Properties predicted by machine learning for materials that may not exist

| Crystal | Symmetry | System | Functional | Result |
|---|---|---|---|---|
| orthorhombic GdTi(BO3)2 | Pna2_1 | (110)-oriented surface | ML-r2SCAN | CO adsorption energy using the regularized-restored SCAN (r²SCAN) functional -0.8 eV |
| monoclinic CuCdGaS3 | Cc | (11-1)-oriented surface | ML-RPBE | H adsorption energy (RPBE) 0.6 eV |
| rhombohedral Tc3Co | R-3m | (0001)-oriented surface | ML-RPBE | N adsorption energy (RPBE) -1.0 eV |
| Zr2Al9 | P21/c | (111) surface | ML-RPBE | O adsorption energy (RPBE) -1.8 eV |
| Ni5Al | Cmmm | (021) surface | an ML model of the study of adsorption in HSE06 (starting from r2SCAN's structures) | H adsorption energy (HSE06) -0.8 eV |
| orthorhombic CoAgTeS | Amm2 | (001)-oriented surface | ML-RPBE | Cl adsorption energy (RPBE) 0.0 eV |
| tetragonal HoNi4As2 | P4_2/mnm | (221)-oriented surface | ML-RPBE | COOH adsorption energy (RPBE) -1.3 eV |
| Nb2Ge | I4/mcm | (112) surface | an ML model of the study of adsorption in HSE06+D4 (starting from r2SCAN's structures) | ΔE_H* (HSE06+D4) -1.3 eV |
| rhombohedral CaNi5In | R-3m | (10-14)-oriented surface | ML-r2SCAN | DFT-r2SCAN adsorption energy of atomic hydrogen -0.9 eV |
| tetragonal AsCu2Zn | P4/mmm | (111)-oriented surface | an ML model of the study of adsorption in HSE06+D4 (starting from r2SCAN's structures) | ΔE_H* (HSE06+D4) -0.2 eV |
| monoclinic Sc6Ge2SbS3 | C2/m | (001)-oriented surface | ML-RPBE | C adsorption energy (RPBE) 3.2 eV |
| Sn3Te4 | R-3m | (0001) surface | an ML model of the study of adsorption in HSE06 (starting from r2SCAN's structures) | H2O adsorption energy (HSE06) 0.0 eV |